Machine-learning estimates, not calculations

## P63/mmc Cr2AlC(10-10) on Pm-3m TbZn(100)
ML-predicted r2SCAN+rVV10 results
ideal work of separation (W_sep): 2.87 J m-2

## Fm-3m Ag(110) grown on P6/mmm YCu5(10-10)
ML-predicted r2SCAN+rVV10 results
ideal work of separation (W_sep): 2.41 J m-2

## P63/mmc Li3P(10-10) grown on Pnma BaH2(100)
ML-predicted r2SCAN+rVV10 results
ideal work of separation (W_sep): 0.64 J m-2

## Pm-3m BaMoO3(111) grown on Pm-3m LaMg(111)
ML-predicted r2SCAN+rVV10 results
ideal work of separation (W_sep): 3.24 J m-2

## Im-3m Cs(110) grown on P63/mmc Nb2AlC(0001)
ML-predicted r2SCAN+rVV10 results
ideal work of separation (W_sep): 0.83 J m-2

## Pbcn Rh2S3(001) grown on P-3m1 TiS2(0001)
ML-predicted r2SCAN+rVV10 results
ideal work of separation (W_sep): 0.4 J m-2

## Pm-3m LiTl(100) grown on Pnma YCuS2(001)
ML-predicted r2SCAN+rVV10 results
remark: this method failed a lab check: work of separation
ideal work of separation (W_sep): 0.88 J m-2

## P63/mmc Cr2AlC(0001) grown on Fm-3m AcH2(111)
ML-predicted r2SCAN+rVV10 results
ideal work of separation (W_sep): 2.2 J m-2

## P42/mnm IrO2(100) grown on Fm-3m NaH(100)
ML-predicted r2SCAN+rVV10 results
remark: this method failed a lab check: work of separation
ideal work of separation (W_sep): 0.89 J m-2

## P63/mmc Ti(10-10) grown on I-42m V3S(100)
ML-predicted r2SCAN+rVV10 results
ideal work of separation (W_sep): 4.39 J m-2

## Pm-3m TiTc(100) grown on C2/m TaAs2(20-1)
ML-predicted r2SCAN+rVV10 results
ideal work of separation (W_sep): 3.58 J m-2

## Pnma Ni2Si(101) grown on Fm-3m Ir(110)
ML-predicted r2SCAN+rVV10 results
ideal work of separation (W_sep): 5.12 J m-2